Estimates, from a fitted model

# ML-estimated volume modulus [GPa]; ML-estimated T_m [K]; ML-estimated Debye temperature [K]; ML-estimated volume per atom V₀ [Å^3]; ML-estimated hardness [GPa]
Bi$_{0.77}$Sb$_{1.23}$Te$_{3}$ (R$\bar{3}$m, No. 166) = 38 860 160 32.5 0.68
CePr$_{2}$C$_{2}$ (P4$_{2}$/mnm, No. 136) = 65 1700 230 22.2 4.27
N$_{2}$Ni$_{5}$O$_{10}$Sn = 140 1500 470 10.21 6.3
DySb$_{2}$ (dysprosium diantimonide) (Fd$\bar{3}$m, No. 227) = 62 1500 220 26.9 2.80
FeRh$_{2}$Se$_{2}$F$_{4}$ = 61 1100 240 15.05 3.66
YbMn$_{2}$Bi$_{2}$ (P$\bar{3}$m1, No. 164) = 39 1200 170 28.0 1.78
NiIS = 28 960 200 22.8 2.51
ReRuAlFe = 250 1900 400 13.24 8.0